formula & symmetry & system & method & remark & result \\
\hline
largely disordered Sc3Ir on amorphous Al2O3 & - & - & ML-DFT (r2SCAN) & a learned potential made the glass; this method failed a lab check & effective work function 3.38 eV \\
Al0.4375Ga0.5625As0.5P0.5/AlGaAs (68.75% Al) interface, strained to GaAs (001) & - & - & ML-HSE06 with spin–orbit coupling & this method failed a lab check & electron barrier from the first layer into the second 0.12 eV \\
K5Ta2Se11S & R-3, #148 & - & ML-r²SCAN+rVV10 & - & energy of formation -0.99 eV/atom \\
amorphous Sr0.69Si0.31O0.889N0.281 & - & - & ML-DFT (r2SCAN) & a learned potential made the glass & predicted gap with tail states 2.32 eV \\
Cu2CdSi2P4 & I-4 & (210) surface & ML-r²SCAN+rVV10 & - & ionization energy 5.21 eV \\
β-Sc2O3/β-Al1.25In0.5Ga0.25O3 interface, strained to β-Ga2O3 (001) & - & - & an ML model of a dielectric-dependent hybrid with spin–orbit coupling & this method failed a lab check & electron barrier from the first layer into the second -0.90 eV \\
amorphous Ti0.6Y0.4O1.8 on top of Si & - & - & ML-r²SCAN with hybrid band edges & a learned potential made the glass; this method failed a lab check & electron barrier 0.58 eV \\
Fr6V8Au2O23 & Pm, #6 & - & ML-r²SCAN+U, with HSE06's ε∞ & - & static permittivity 9.1 \\
TlEuW2O8 & C2/c, #15 & - & ML-DFT (r2SCAN) & - & hole mass 4.1 m_e \\
LaNbO4 & C2/c & La and Nb on each other's sites, charge: 0 & ML-DFT (r2SCAN) & - & energy to exchange two nearby atoms 3.08 eV \\
amorphous 76.6SiO2·14.3Al2O3·9.1ZnO & - & - & ML-r²SCAN+rVV10 & a learned potential made the glass & density 2.52 g/cm³ \\
KLaSiTe4 & P2_1, #4 & - & ML-hybrid DFT (HSE06) & - & predicted band gap 1.85 eV \\